{"formula": "orthorhombic HfCrAl(100) surface", "sg": "No. 38", "xc": "ML-r2SCAN", "ΔE_C* (r2SCAN) [eV]": 1.35}
{"formula": "a-TaZnLaOx (Ta:Zn:La = 62:30:8)", "xc": "ML-r2SCAN", "remark": "a learned potential made the glass", "zero-frequency dielectric constant": 18.6}
{"formula": "hexagonal TbCoSnH2", "sg": "No. 194", "xc": "ML-r2SCAN", "bulk resistivity at room temperature [μΩ·cm]": 39.6}
{"formula": "amorphous Cu63Mo28Si9", "xc": "ML-r2SCAN", "remark": "a learned potential made the glass", "ΔE_form [eV/atom]": 0.15}
{"formula": "monoclinic C9H25BrN3NaO", "sg": "No. 12", "xc": "ML-r2SCAN+rVV10", "estimated VBM–CBM gap [eV]": 4.94}
{"formula": "F-43m AlAs(110) on P63/mmc Mg(10-11)", "xc": "ML-r2SCAN+rVV10", "remark": "this method failed a lab check", "separation work [J/m^2]": 1.11}
{"formula": "ScZr8Nb7C16", "sg": "P-1", "xc": "ML-r2SCAN", "incompressibility [GPa]": 265}
{"formula": "interface between crystalline NbZrN2 and a-ZrO2, interfacial oxygen 2 nm⁻²", "xc": "ML-r2SCAN", "remark": "a learned potential made the glass; this method failed a lab check", "effective metal work function [eV]": 3.95}